Estimates, from a fitted model

Table. ML-estimated formation enthalpy [eV/atom].
LaMo3 [Pm-3n], 0.13
TaI5, -0.47
CsGeF3, -2.61
NiH2, 0.01
PO2, -2.17
Rb8Mn5F24, -2.96
HoCrSn3IrO9, -2.17
Tl3AgSe2, -0.32
SbBrO, -1.13
LiHg3Te2Cl3, -0.77
LaAu4, -0.54
Co0.8Li0.2As2.92, -0.25
Al0.15Ga1.85O3, -2.34
Sn3I2O2, -1.04
Er3TlNiS7, -1.62
BaYb2, -0.10